Estimates for ideal, clean interfaces

| compound | method | remark | work of separation [J/m²] |
|---|---|---|---|
| Cd(0001) on Hf-ended SrHfO3(101) (orthorhombic perovskite structure) | ML-r2SCAN+rVV10 | this method failed a lab check: a work of adhesion's change between two substrates | 0.69 |
| P63/mmc C(0001) on I4/mmm Nd2O2Te(103) | ML-r2SCAN+rVV10 | this method failed a lab check: work of separation | 0.26 |
| tetragonal Nb$_5$Ge$_3$(101) on β-Mo$_2$N(101) | ML-r2SCAN+rVV10 | - | 4.62 |
| Ru(0001)/IrO$_2$(101) | ML-r2SCAN+rVV10 | this method has passed no lab check, and failed one on pairs that react | 3.54 |
| P4/nmm PrOCl(001) on P63/mmc SrCuAs(10-10) | ML-r2SCAN+rVV10 | - | 0.65 |
| tetragonal CdSnP$_2$(110) on perovskite LaLuO$_3$(001) | ML-r2SCAN+rVV10 | - | 1.32 |
| orthorhombic LaRh(010) on orthorhombic OsP$_2$(101) | ML-r2SCAN+rVV10 | this method failed a lab check: work of separation | 3 |
| tetragonal CoSn$_2$(100) on fcc Rh(111) | ML-r2SCAN+rVV10 | - | 2.82 |
| orthorhombic CaAg(111) on orthorhombic AlInN$_2$(010) [wurtzite (10-10)] | ML-r2SCAN+rVV10 | this method failed a lab check: work of separation | 2.27 |
| zircon-type YVO$_4$(100) on tetragonal HgCdTe$_2$(100) [zincblende (110)] | ML-r2SCAN+rVV10 | - | 0.59 |
| Tl(0001) on Al2O3(100) (β-gallia structure) | ML-r2SCAN+rVV10 | this method failed a lab check: a work of adhesion's change between two substrates | 0.45 |
| Cd(0001)/MgB$_2$(10−11) | ML-r2SCAN+rVV10 | this method has passed no lab check, and failed one on pairs that react | 1.22 |